Predictions of a model fitted to DFT for materials that may not exist (not simulated directly)

crystal, symmetry, functional, remark, top zone-centre optical mode [cm-1]
Li2MgIn3Si4S7, P63/mmc, ML-r²SCAN, without LO-TO splitting, 548
TlCo(SO4)I·2H2O, P2_1/m, ML-r²SCAN+U, without LO-TO splitting, 3692
Mn-Ir compound Mn3Ir, Pm-3n, ML-r²SCAN, without LO-TO splitting, 273
LaP7Rh6O28, C2/c, ML-r²SCAN, without LO-TO splitting, 1171
strontium magnesium niobium oxide Sr3MgNb2O9, P-3m1, ML-HSE06, without LO-TO splitting, 872
Zn2VBrO7, Pc, ML-r²SCAN, without LO-TO splitting, 959
K5AuF8, P2/m, ML-r²SCAN, without LO-TO splitting, 491
strontium lithium titanium fluoride Sr2Li2TiF10, P1, ML-r²SCAN+U, without LO-TO splitting, 647
lithium cobalt tantalum oxide Li2Co3TaO8, C2/m, ML-r²SCAN+U, without LO-TO splitting, 757
Pr2GdTiCo2O8, P2_12_12_1, ML-r²SCAN+U, without LO-TO splitting, 718
sodium gallium chromium oxide NaGaCr2O4, I-42m, ML-r²SCAN+U, without LO-TO splitting, 669
potassium thallium molybdenum oxide K3TlMoO5, P-1, ML-r²SCAN, without LO-TO splitting, 850
InVSe, P-3m1, ML-r²SCAN+rVV10, without LO-TO splitting, 282
Mg4Ga2Sn3Pt3S16, I-42m, ML-r²SCAN, without LO-TO splitting, 402
holmium hafnium sulfide Ho2HfS5, Pnma, ML-r²SCAN, without LO-TO splitting, 364
yttrium tantalum niobium oxide YTa2NbO6, Cm, ML-r²SCAN, without LO-TO splitting, 702
LuNb7O19, P321, ML-r²SCAN, without LO-TO splitting, 928
FeGaPo2, P2/c, ML-r²SCAN, without LO-TO splitting, 241
Nb2SiC, P6_3/mmc, ML-r²SCAN, without LO-TO splitting, 634
cesium uranium chloride CsUCl4, C2/c, ML-r²SCAN+U, without LO-TO splitting, 248
Al4GeS8, C2/m, ML-r²SCAN, without LO-TO splitting, 465
CaGe(GaO3)2, R-3, ML-r²SCAN, without LO-TO splitting, 695
lanthanum scandium oxide LaSc3O6, P2_1/m, ML-r²SCANh, without LO-TO splitting, 671
radium aluminum phosphide Ra3Al2P4, Pnma, ML-HSEsol, without LO-TO splitting, 435